Estimated by a model fitted to DFT

Formula  Space group  Case  Theory  Result
cubic BAs  -  Zn on B's site next to interstitial Ni  ML-predicted hybrid DFT (HSE06)  binding energy (positive if they attract) (Fermi level at the conduction band's bottom) 0.19 eV
zinc oxide  -  defect pair of a Sb substitutional on Zn and a Sn substitutional on Zn (Sb$_\text{Zn}$–Sn$_\text{Zn}$)  ML-estimated hybrid DFT (HSE06)  binding energy (positive if they attract) (between neutral defects) 0.2 eV
InGaZnO4  P2/m  Al on Ga's site next to Mn on Zn's site, an ordered alloy  ML-hybrid DFT (HSE06)  binding energy (positive if they attract) (Al_Ga(0) + Mn_Zn(0) → Al_Ga–Mn_Zn(0)) -0.01 eV
silicon  -  defect pair of substitutional Al and substitutional Au (Al$_\text{Si}$–Au$_\text{Si}$)  estimated hybrid DFT (HSE06)  binding energy (positive if they attract) (Fermi level at mid-gap) 0.76 eV
monoclinic HfO2  P21/c  Al on Hf's site next to B on Hf's site  surrogate hybrid DFT (HSE06)  binding energy (positive if they attract) (between neutral defects) 1.5 eV
gallium nitride  -  defect pair of a Sc substitutional on Ga and interstitial Co (Sc$_\text{Ga}$–Co$_\text{i}$)  ML-hybrid DFT (HSE06)  binding energy (positive if they attract) (Sc_Ga(0) + Co_i(+1) → Sc_Ga–Co_i(+1)) 0.27 eV
zinc blende Si$_{0.5}$Ge$_{0.5}$  -  defect pair of interstitial Cr and a Si self-interstitial (Cr$_\text{i}$–Si$_\text{i}$), ordered alloy  estimated hybrid DFT (HSE06)  binding energy (positive if they attract) (Cr_i(+1) + Si_i(+1) → Cr_i–Si_i(+2)) 0.85 eV
4H-silicon carbide  -  defect pair of an O substitutional on C and interstitial Li (O$_\text{C}$–Li$_\text{i}$)  estimated hybrid DFT (HSE06)  binding energy (positive if they attract) (Fermi level at mid-gap) 0.05 eV
ZrSiO4  I41/amd  vacancy of Si next to a vacancy of Si  surrogate hybrid DFT (HSE06)  binding energy (positive if they attract) (v_Si(-1) + v_Si(-1) → v_Si–v_Si(-2)) 0.88 eV
rutile tin dioxide  P4$_2$/mnm  defect pair of an In substitutional on Sn and interstitial Ni (In$_\text{Sn}$–Ni$_\text{i}$)  estimated hybrid DFT (HSE06)  binding energy (positive if they attract) (Fermi level at the conduction band's bottom) 0.5 eV
2H-MoS2  P63/mmc  Re on Mo's site next to Re on Mo's site  estimated hybrid DFT (HSE06)  binding energy (positive if they attract) (between neutral defects) 0.26 eV
hexagonal La2O3  P-3m1  C on La's site next to Fe on La's site  estimated hybrid DFT (HSE06)  binding energy (positive if they attract) (C_La(-5) + Fe_La(-3) → C_La–Fe_La(-8)) -0.85 eV
quartz (silica)  P3$_2$21  defect pair of an Al substitutional on Si and an Y substitutional on Si (Al$_\text{Si}$–Y$_\text{Si}$)  ML-predicted hybrid DFT (HSE06)  binding energy (positive if they attract) (Al_Si(-1) + Y_Si(-1) → Al_Si–Y_Si(-2)) -1.18 eV
aluminum nitride  -  defect pair of a Ca substitutional on Al and interstitial Co (Ca$_\text{Al}$–Co$_\text{i}$)  ML-hybrid DFT (HSE06)  binding energy (positive if they attract) (Fermi level at the valence band's top) 0.66 eV
β-gallium(III) oxide  C2/m  defect pair of a Sc substitutional on Ga and interstitial Li (Sc$_\text{Ga}$–Li$_\text{i}$)  ML-predicted hybrid DFT (HSE06)  binding energy (positive if they attract) (Sc_Ga(0) + Li_i(+1) → Sc_Ga–Li_i(+1)) 0.06 eV
bixbyite indium(III) oxide  -  defect pair of a Lu substitutional on In and a N substitutional on O (Lu$_\text{In}$–N$_\text{O}$)  surrogate hybrid DFT (HSE06)  binding energy (positive if they attract) (between neutral defects) -0.2 eV
zinc-blende GaAs  F-43m  Al on Ga's site next to Ga on As's site  ML-hybrid DFT (HSE06)  binding energy (positive if they attract) (Fermi level at the conduction band's bottom) -0.06 eV
CaF2  Fm-3m  Ga on F's site next to Mn on Ca's site  ML-estimated hybrid DFT (HSE06)  binding energy (positive if they attract) (Ga_F(+4) + Mn_Ca(0) → Ga_F–Mn_Ca(+4)) 1.41 eV
alpha-Al2O3  R-3c  Fe on Al's site next to a vacancy of Al  ML-predicted hybrid DFT (HSE06)  binding energy (positive if they attract) (Fe_Al(0) + v_Al(-3) → Fe_Al–v_Al(-3)) 0.39 eV
rutile GeO2  P42/mnm  Al on Ge's site next to Zr on Ge's site  surrogate hybrid DFT (HSE06)  binding energy (positive if they attract) (Al_Ge(0) + Zr_Ge(0) → Al_Ge–Zr_Ge(0)) 0.12 eV
monoclinic zirconium dioxide  -  defect pair of a Be substitutional on Zr and a Mg substitutional on Zr (Be$_\text{Zr}$–Mg$_\text{Zr}$)  ML-hybrid DFT (HSE06)  binding energy (positive if they attract) (Be_Zr(-1) + Mg_Zr(0) → Be_Zr–Mg_Zr(-1)) 1.37 eV
HfZrO4  Pc  Ti on Hf's site next to W on Hf's site, an ordered alloy  ML-estimated hybrid DFT (HSE06)  binding energy (positive if they attract) (between neutral defects) 0.11 eV
gallium antimonide  -  defect pair of a Sn substitutional on Ga and a Zr substitutional on Ga (Sn$_\text{Ga}$–Zr$_\text{Ga}$)  estimated hybrid DFT (HSE06)  binding energy (positive if they attract) (Sn_Ga(+1) + Zr_Ga(+1) + 2 e⁻ → Sn_Ga–Zr_Ga(0)) -0.17 eV
HfSiO4  I41/amd  Mo on Si's site next to interstitial Cl  ML-predicted hybrid DFT (HSE06)  binding energy (positive if they attract) (Mo_Si(-2) + Cl_i(-3) → Mo_Si–Cl_i(-5)) 0.3 eV